Predictions of a model fitted to DFT for materials that may not exist (not simulated directly):

Formula, Symmetry, System, Method, Valence band maximum below the vacuum level [eV]
(21̄1̄1)-oriented Na₁₄Mn₂O₉ surface, No. 147, from the bulk band edges, ML-r2SCAN+U, 2.37
KAlAsPO7, C2/c, "(001) surface, from the bulk band edges", ML-r2SCAN meta-GGA, 6.52
(133)-oriented Rh₉O₂(TeO₄)₄(OH)₂ surface, No. 2, from the bulk band edges, ML-r2SCAN meta-GGA, 4.89
KLuW2O8, P-3m1, "(0001) surface, from the bulk band edges", ML-HSE06 hybrid DFT, 7.82
(0001)-oriented CoSn(CO₃)₂ surface, No. 148, from the bulk band edges, ML-HSE06 hybrid DFT, 5.97
(101̄4)-oriented GaBi(BO₃)₂ surface, No. 148, from the bulk band edges, ML-HSE06 hybrid DFT, 7.65
(001)-oriented MgSc₄O₇ surface, No. 15, from the bulk band edges, ML-HSE06 hybrid DFT, 7.38
(1̄22)-oriented Ca₁₁Si₂H₅N₃ surface, No. 2, from the bulk band edges, ML-r2SCAN meta-GGA, 2.87